{"formula": "Sc4Ge3O12", "sg": "I-43d", "xc": "ML-r²SCAN with spin–orbit coupling", "valence-band spin-splitting energy [meV]": 0.01}